Machine-learning estimates, not calculations

estimated r2SCAN+rVV10 predicts that tetragonal TaAs(001) with an ε-Cu₁₅Si₄(100) overlayer has a W_sep of 4 J m-2. estimated r2SCAN+rVV10 predicts that cubic Si(111) with a B2 TiTc(111) overlayer (remark: this method failed a lab check: work of separation) has a W_sep of 4.87 J m-2. estimated r2SCAN+rVV10 predicts that I4/mmm Ba3In2O6(001) on F-43m TaRuSb(100) has a W_sep of 1.39 J m-2. estimated r2SCAN+rVV10 predicts that trigonal Tm₂O₂S(0001) with an orthorhombic BaBr₂(001) overlayer has a W_sep of 0.43 J m-2. estimated r2SCAN+rVV10 predicts that trigonal HfS₂(0001) with a cubic PdCu₃(110) overlayer (remark: this method failed a lab check: work of separation) has a W_sep of 1.23 J m-2. estimated r2SCAN+rVV10 gives trigonal SiO₂(101̄1) with an orthorhombic Ag₃PS₄(100) overlayer a W_sep of 0.95 J m-2. estimated r2SCAN+rVV10 gives rhombohedral SrZrN₂(101̄4) with an orthorhombic PtGe(011) overlayer (remark: this method failed a lab check: work of separation) a W_sep of 1.41 J m-2. estimated r2SCAN+rVV10 predicts that rhombohedral In₆WO₁₂(0001) with a fcc Pd(111) overlayer (remark: this method failed a lab check: work of separation) has a W_sep of 1.26 J m-2. estimated r2SCAN+rVV10 gives rock-salt HoAs(100) with a pyrite-type PdAs₂(110) overlayer a W_sep of 1.23 J m-2. estimated r2SCAN+rVV10 gives orthorhombic FeAl₆(001) with a cubic Fe(100) overlayer a W_sep of 4.14 J m-2. estimated r2SCAN+rVV10 gives cubic SrHg(110) with an orthorhombic Co₂Si(100) overlayer a W_sep of 2.51 J m-2. estimated r2SCAN+rVV10 gives tetragonal CuAlSe₂(101) with a tetragonal NbP(103) overlayer (remark: this method failed a lab check: work of separation) a W_sep of 0.96 J m-2. estimated r2SCAN+rVV10 predicts that cubic CsBr(110) with a cubic YPt₃(110) overlayer (remark: this method failed a lab check: work of separation) has a W_sep of 0.96 J m-2. estimated r2SCAN+rVV10 gives hexagonal AgCoO₂(0001) with a ferroelectric orthorhombic HfO₂(110) overlayer a W_sep of 1.26 J m-2. estimated r2SCAN+rVV10 gives monoclinic As₂Te₃(100) with a tetragonal TiAl(101) overlayer (remark: this method failed a lab check: work of separation) a W_sep of 1.71 J m-2. estimated r2SCAN+rVV10 predicts that tetragonal Ir₃Si(110) with a fcc Pt(111) overlayer has a W_sep of 4.43 J m-2.